Learned estimates of DFT results

ML-r2SCAN with HSE06 band edges run on Ra6Sb2PF3 (Fd-3m), Li on Ra's site (remark: further charges may be stable) finished: E(0/−1) - E_VBM = 0.18 eV
ML-r²SCAN run on Sr10InNi6Pd5 (P-3m1) finished: unscreened plasma frequency = 2.21 eV
ML-HSE06 run on Ga2SSe2 (I4_1md, tetragonal) finished: predicted energy gap = 2.97 eV
ML-r2SCAN+rVV10 run on P63/mmc Mg(0001) on Ia-3 Lu2O3(100) (remark: this method failed a lab check) finished: ideal work of separation = 1.24 J m⁻²